ML-r²SCAN with HSE06 band edges gives a Sb substitutional on Sn (Sb_Sn) in AlSnF7 (P-1) (remark: further charges may be stable) a transition level above valence band (+1/0) of 4.91 eV. ML-r²SCAN+rVV10 with HSE06 band edges predicts that a La substitutional on Ba (La_Ba) in BaYCuSe3 (Cmcm) (remark: further charges may be stable) has a transition level above valence band (+1/0) of 1.74 eV.